Ti on Ga's site in GaN in P63mc was studied in ML-r²SCAN with HSE06 band edges (remark: further charges may be stable), where its (0/-) defect level above the top of the valence band equals 3.63 eV. Within ML-r2SCAN, a (010) slab of Sr₂AsN₂OF₃ in P1 is found to have an E_vac − E_VBM of 5.24 eV.